Im-3m Fe(111) on I4/mcm Zr2Ni(110), fit 4
functional: ML-r2SCAN+rVV10
work function of the film minus that of the substrate: 0.42 eV

R-3m PdCoO2(01-15) on Pnma SrRuO3(010), fit 2
functional: ML-r2SCAN+rVV10
work function of the film minus that of the substrate: 0.07 eV

orthorhombic PtSi (101)/cubic NiAl (110) stack
functional: ML-r2SCAN+rVV10
work function of the film minus that of the substrate: 0.19 eV

cubic RhSi (100)/rhombohedral Ti$_{8}$C$_{5}$ (01$\bar{1}$2) stack
functional: ML-r2SCAN+rVV10
work function of the film minus that of the substrate: 0.82 eV

orthorhombic Pd$_{7}$Se$_{4}$ (010)/fcc Cu (111) stack
functional: ML-r2SCAN+rVV10
work function of the film minus that of the substrate: 0.07 eV

P213 PdGa(100) on P63/mmc V2GaC(0001)
functional: ML-r2SCAN+rVV10
work function of the film minus that of the substrate: -0.30 eV

cubic ScB$_{12}$ (111)/NaTl-type LiGa (111) stack
functional: ML-r2SCAN+rVV10
work function of the film minus that of the substrate: 2.75 eV

hexagonal Ti$_{2}$GaC (10$\bar{1}$0)/γ′-Cu$_{3}$Al (001) stack
functional: ML-r2SCAN+rVV10
work function of the film minus that of the substrate: -0.64 eV

orthorhombic FeAl$_{3}$Si$_{2}$ (001)/rock-salt TbAs (100) stack
functional: ML-r2SCAN+rVV10
work function of the film minus that of the substrate: 0.63 eV

cubic TbHg (111)/D0a TaNi$_{3}$ (100) stack
functional: ML-r2SCAN+rVV10
work function of the film minus that of the substrate: -1.62 eV

rhombohedral Sb (0001)/hexagonal NbB$_{2}$ (0001) stack, lattice match 3
functional: ML-r2SCAN+rVV10
work function of the film minus that of the substrate: -0.53 eV

fcc Rh (111)/hexagonal Hf$_{5}$Si$_{3}$ (0001) stack
functional: ML-r2SCAN+rVV10
work function of the film minus that of the substrate: 1.67 eV